## Ir (Fm-3m), Ru at infinite dilution
ML-DFT (r2SCAN) results
heat of solution ΔH_sol from the pure element: -0.16 eV